Neural-network predictions (not calculations).

According to ML-PBEsol, the (221) monoclinic Y₅N₄ surface (#15) has a surface energy of 1.18 J m-2.
At the ML-r2SCAN level, the (111̄) monoclinic Sr₂GeO₄ surface (#11) shows a surface energy of 0.63 J m-2.
At the ML-r2SCAN level, the (100) cubic Os₂Re₃C surface (#213) shows a surface energy of 3.14 J m-2.
According to ML-r2SCAN, the (10-13) surface of LaBrGa (P63mc) has a surface energy of 0.62 J m-2.
At the ML-r2SCAN level, the (101̄) monoclinic Ni₂Mg₃CaH₈ surface (#4) shows a surface energy of 0.67 J m-2.
According to ML-r2SCAN, the (100) orthorhombic Ru₄Sn₂YLa₃ surface (#62) has a surface energy of 1.03 J m-2.
At the ML-r2SCAN level, the (0001) hexagonal Nb₅Ge₃B surface (#193) shows a surface energy of 2.09 J m-2.
According to ML-r2SCAN, the (001) tetragonal OsBe₂O₄ surface (#91) has a surface energy of 1.49 J m-2.
According to ML-r2SCAN+rVV10, the (12̄1) triclinic Hg₃MgSe₂S₂ surface (#1) has a surface energy of 0.39 J m-2.
At the ML-r2SCAN level, the (101̄) monoclinic In₃Ca₄Ge₄ surface (#12) shows a surface energy of 0.60 J m-2.
According to ML-r2SCAN, the (303̄1) hexagonal GaBaGe surface (#194) has a surface energy of 0.63 J m-2.
According to ML-r2SCAN, the (112) tetragonal Ce₅Si₃ surface (#140) has a surface energy of 1.05 J m-2.